Estimated by a model fitted to DFT

## anti-ThCr2Si2-type Gd2BiO2(001)/rhombohedral CuRhO2(01-12) junction
ML-estimated r2SCAN+rVV10 results
remark: this method failed a lab check: work of separation
W_sep: 3.36 J/m²

## hexagonal Ti2InN(0001)/orthorhombic Ir2Si(001) junction
ML-estimated r2SCAN+rVV10 results
W_sep: 5.56 J/m²

## fcc Al(111)/cubic V3Ge(100) junction
ML-estimated r2SCAN+rVV10 results
W_sep: 3.33 J/m²

## hexagonal MgB2(10-11)/rock-salt LiH(100) junction
ML-estimated r2SCAN+rVV10 results
remark: this method failed a lab check: work of separation
W_sep: 0.97 J/m²

## rhombohedral Bi3Se4(0001)/ferroelectric orthorhombic ZrO2(100) junction
ML-estimated r2SCAN+rVV10 results
remark: this method failed a lab check: work of separation
W_sep: 0.31 J/m²

## tetragonal AgInS2(110)/trigonal CaMg2N2(10-11) junction
ML-estimated r2SCAN+rVV10 results
W_sep: 0.81 J/m²

## WC-type MoP(10-10)/monoclinic Ni3Sn4(20-1) junction
ML-estimated r2SCAN+rVV10 results
W_sep: 2.03 J/m²

## orthorhombic YSi(010)/trigonal BaMg2P2(0001) junction
ML-estimated r2SCAN+rVV10 results
remark: this method failed a lab check: work of separation
W_sep: 1.46 J/m²

## CsCl-type TmTl(110)/tetragonal BaWO4(101) junction
ML-estimated r2SCAN+rVV10 results
remark: this method failed a lab check: work of separation
W_sep: 0.97 J/m²

## scheelite CaWO4(001)/cubic Cs2PtCl6(100) junction
ML-estimated r2SCAN+rVV10 results
W_sep: 0.21 J/m²

## cubic Pd3Sn(111)/trigonal SrMg2Sb2(0001) junction
ML-estimated r2SCAN+rVV10 results
remark: this method failed a lab check: work of separation
W_sep: 1.39 J/m²

## P213 CoSi(100) on Fd-3m LaPt2(100)
ML-estimated r2SCAN+rVV10 results
W_sep: 2.81 J/m²

## olivine-type BeAl2O4(010)/cubic CaTe(100) junction
ML-estimated r2SCAN+rVV10 results
W_sep: 1.02 J/m²

## cubic PbSe(100)/cubic K2SnCl6(100) junction
ML-estimated r2SCAN+rVV10 results
W_sep: 0.19 J/m²

## cubic SrHg(111)/trigonal SrMg2Sb2(0001) junction
ML-estimated r2SCAN+rVV10 results
remark: this method failed a lab check: work of separation
W_sep: 0.91 J/m²

## AlB2-type YbSi2(11-20)/tetragonal YPO4(100) junction
ML-estimated r2SCAN+rVV10 results
remark: this method failed a lab check: work of separation
W_sep: 0.73 J/m²

## CuAu(101) on YVO4(100) (zircon structure)
ML-estimated r2SCAN+rVV10 results
remark: this method failed a lab check: a work of adhesion's change between two substrates
W_sep: 0.68 J/m²

## D03 LaMg3(110)/cubic CsH(110) junction
ML-estimated r2SCAN+rVV10 results
remark: this method failed a lab check: work of separation
W_sep: 0.62 J/m²

## zircon-type TbAsO4(100)/orthorhombic Ag3PS4(100) junction
ML-estimated r2SCAN+rVV10 results
W_sep: 0.64 J/m²

## Pm-3m TiIr3(111) on Pm-3m NbRh3(100)
ML-estimated r2SCAN+rVV10 results
W_sep: 5.53 J/m²

## hexagonal MoTe2(0001)/trigonal La2O3(0001) junction
ML-estimated r2SCAN+rVV10 results
W_sep: 0.32 J/m²

## fcc Ag(111)/γ′-Cu3Al(021) junction
ML-estimated r2SCAN+rVV10 results
W_sep: 2.46 J/m²

## fcc Th(111)/trigonal Zr5Te6(10-10) junction
ML-estimated r2SCAN+rVV10 results
W_sep: 1.67 J/m²

## hexagonal Ti2GaC(10-10)/δ-Ni2Si(101) junction
ML-estimated r2SCAN+rVV10 results
W_sep: 2.59 J/m²